Crystal & Space group & System & Method & Remark & Result \\
\hline
melt-quenched amorphous SiScTaOx (Si:Sc:Ta = 43:38:19) & - & - & ML-hybrid DFT (HSE06) & a learned potential made the glass & estimated energy gap including band tails 5.26 eV \\
Ba2LuPaO6 & Fm-3m & Pa and Lu on each other's sites, charge: 0 & ML-DFT (r2SCAN) & - & formation energy of a pair of neighbouring anti-site defects 1.02 eV \\
Pb(111) deposited on Mo-terminated MoB2(0001) & - & - & ML-r2SCAN+rVV10 & this method failed a lab check & reversible work per unit area to separate the interface into two free surfaces 2.66 J/m^2 \\
melt-quenched amorphous Si–S (23 at.% Si and 77 at.% S) & - & - & ML-hybrid DFT (HSE06) & a learned potential made the glass & estimated Eg excluding tail states 3.70 eV \\
KBa2Pt & P-3m1, No. 164 & - & ML-DFT (r2SCAN) & - & shear modulus of elasticity 5.0 GPa \\
interface of AlGaN (Al content 18.75%) with In0.3125Al0.4375Ga0.25N, coherently strained to (10−10)-oriented GaN & - & - & ML-HSE06 with spin–orbit coupling & this method failed a lab check & conduction-band offset (In0.3125Al0.4375Ga0.25N minus Al0.1875Ga0.8125N) -0.55 eV \\
melt-quenched amorphous Zr–As–S (47 at.% Zr, 31 at.% As and 22 at.% S) & - & - & ML-r2SCAN+rVV10 & a learned potential made the glass & density ρ 5.72 g/cm³ \\
InAgBaF6 & P4_2nm, No. 102 & - & ML-DFT (r2SCAN) & - & effective hole mass 8.4 m_0 \\
melt-quenched amorphous AlLiOx (Al:Li = 73:27) & - & - & ML-r2SCAN+rVV10 & a learned potential made the glass & E-modulus 127 GPa \\
Os(0001) deposited on B-terminated ReB2(0001) & - & - & ML-r2SCAN+rVV10 & this method failed a lab check & reversible work per unit area to separate the interface into two free surfaces 4.01 J/m^2 \\
Pb(111) deposited on graphite-type C(0001) & - & - & ML-r2SCAN+rVV10 & this method failed a lab check & reversible work per unit area to separate the interface into two free surfaces 0.37 J/m^2 \\
TlAsO4 & I41/amd & Tl migration by the vacancy mechanism, charge: 2, path: the easiest & ML-HSE06 on a learned potential's paths & - & migration energy 1.63 eV \\
Rb3IO5 & Cmcm & - & ML-DFT (r2SCAN) & - & εs 7.8 \\
Hf15In2Ga6Fe & P31c, No. 159 & - & ML-DFT (r2SCAN) & - & K0 120 GPa \\
Y2CrAlC & P4/mmm, No. 123 & - & ML-DFT (r2SCAN) & - & shear modulus of elasticity 71 GPa \\
O in Al at 650 K & - & - & ML-DFT (r2SCAN) & - & free energy of solute segregation to grain boundaries -0.31 eV \\
ML InSe/CoSi2(110) & - & - & ML-r2SCAN+rVV10 & - & unrelaxed W_sep 0.61 J/m^2 \\
Yb2SnGe2 (100) & P4/mbm, No. 127 & - & ML-DFT (r2SCAN) & - & work function Φ 4.01 eV \\
YVZn & P4/ncc & - & ML-DFT (r2SCAN) & - & K0 71 GPa \\
stack of two CoS monolayers & - & - & ML-r2SCAN+rVV10 & this method failed a lab check & energy per unit area required to separate the layers 0.412 J/m^2 \\
NbMoSn2 (10-14) & R-3m, No. 166 & - & ML-DFT (r2SCAN) & - & work function Φ 4.32 eV \\
melt-quenched amorphous Ge–Te–Se (17 at.% Ge, 5 at.% Te and 78 at.% Se) & - & - & ML-DFT (r2SCAN) & a learned potential made the glass & dielectric constant κ (static) 8.8 \\
monolayer SnSe2 on PtTe & - & - & ML-r2SCAN+rVV10 with HSE06 band edges & this method failed a lab check & n-SBH 0.17 eV \\
BaMo4O8(AsO4)2 & P2/m & Mo vacancy & ML-r2SCAN with HSE06 band edges & further charges may be stable & (+1/0) defect level above the top of the valence band 1.10 eV \\
melt-quenched amorphous SiTaOx (Si:Ta = 61:39) & - & - & ML-r2SCAN+rVV10 & a learned potential made the glass & E-modulus 70 GPa \\
Si3Ge(110) [diamond structure (100)]/AlNbO4(001) interface & - & - & ML-r2SCAN+rVV10 with HSE06 band edges & - & valence-band offset (Si3Ge minus AlNbO4) 4.24 eV \\
melt-quenched amorphous SiBaZrOx (Si:Ba:Zr = 44:35:21) & - & - & ML-DFT (r2SCAN) & a learned potential made the glass & dielectric constant κ (static) 11.4 \\
InSbTe3 & R3m, No. 160 & V_In defect, optimal growth conditions for forming the defect & ML-r2SCAN with HSE06 band edges & further charges may be stable & ΔHf (EF = E_VBM + Eg/2) 0.31 eV \\
K2GeTeO6 (10-11) & P-31c, No. 163 & from the bulk band edges & ML-DFT (r2SCAN) & - & ionisation energy 6.07 eV \\
BiCl3 & P4/nmm & - & ML-r2SCAN+rVV10 & - & ΔEf -1.16 eV atom⁻¹ \\
InTeO4·H2O & C2/c, No. 15 & - & ML-hybrid DFT (HSE06) & - & electronic contribution to the dielectric constant 3.49 \\
Mg2Zn4In3Te6As3 & R3m, No. 160 & - & ML-hybrid DFT (HSE06) & - & electronic contribution to the dielectric constant 8.1 \\